Note: every value here is a machine-learned estimate of the named method's result; none was calculated or measured. Some random noise has been added.

For a system consisting of RuAl(110) on rutile-type IrO2(110) with 10.0 H atoms per square nanometre trapped beneath the film (remark: not checked against measurements), the surrogate r2SCAN relaxed work of separation (cost per unit area of detaching the film, with the impurity on the more favourable face) is 0.9 J/m².
The entry for an interface holding C at an areal density of 9.5 nm^-2 between Cr(110) and TaC(110) (rock salt structure) (remark: not checked against measurements) records the surrogate r2SCAN interfacial work of separation (both surfaces relaxed, impurity retained by the one that binds it more strongly) as 4.27 J/m2.
Question: For Nb(110) on Pb-ended tetragonal perovskite-type PbTiO3(100) with 10.7 atoms/nm² of B between them (remark: not checked against measurements), what is the work of separation in surrogate r2SCAN? Answer: 1.01 J/m2.
Next is MoB2(10-14) (rhombohedral MoB2 structure) coated with In(101), with F impurities at 7.5e14 cm⁻² at the boundary (remark: not checked against measurements), where surrogate r2SCAN puts the relaxed work of adhesion at 1.05 J/m2.
Applied to an overlayer of Ni(001) on TiN(001) (rock salt structure) with F at a dose of 7.5e14 cm^-2 at the buried interface (remark: not checked against measurements), surrogate r2SCAN gives the relaxed work of separation (impurity left on the energetically preferred surface) as 0.45 J/m2.
For a system consisting of MnP-type NiGe(011) covered first with B at 0.67 monolayer coverage and then with Au(111) (remark: not checked against measurements), the surrogate r2SCAN relaxed separation work (lower of the values for leaving the impurity on the film or on the substrate) is 1.4 J/m².
Surrogate r2SCAN | FeB-type TiSi(210) covered first with Ti at a coverage of 0.44 ML and then with Sb(0001) (remark: not checked against measurements) | separation energy per unit area (after relaxation, impurity kept on the side that minimizes the energy) | 1.2 J/m2
For an overlayer of Y(0001) on YF3(010) (β-YF3 structure) with 7.2e14 atoms/cm² of Mn at the buried interface (remark: not checked against measurements), the relaxed separation energy per unit area expected from surrogate r2SCAN is about 0.0 J/m².
The impurity-modified work of separation for the Pt(111)/rock salt-type MgO(110) interface with N at 0.31 monolayer coverage (remark: this method failed a lab check: a work of adhesion's change between two substrates), according to surrogate r2SCAN+rVV10, is 1.5 J/m².
For a film of In(101) on β-YF3-type YF3(111) with H at a dose of 1.2e15 cm^-2 at the interface (remark: this method failed a lab check: a work of adhesion's change between two substrates), surrogate r2SCAN+rVV10 gives the relaxed work of separation as 0.5 J/m2.
In the case of Au(111) on IrO2(110) (rutile structure) with P at 13.3 atoms per nm² trapped beneath the film (remark: not checked against measurements), the work of separation from surrogate r2SCAN is about 0.9 J/m².
For a film of NiAl(110) on Ta-ended Ta2B(001) (CuAl2 structure) with F impurities at 1.2e15 cm⁻² at the interface (remark: not checked against measurements), we find the surrogate r2SCAN relaxed separation energy per unit area to be 0.05 J/m2.
Surrogate r2SCAN+rVV10 predicts the work of separation after relaxation for Rh(111) bonded to baddeleyite-type HfO2(001) with an amount of F equivalent to 0.77 ML in between (remark: this method failed a lab check: a work of adhesion's change between two substrates) to be about 1.81 J/m².
When the In(101)/WSi2(001) (molybdenum disilicide structure) interface after the addition of H at a coverage of 1.22 ML (remark: not checked against measurements) is treated with surrogate r2SCAN, the relaxed separation energy per unit area is 0.60 J/m².
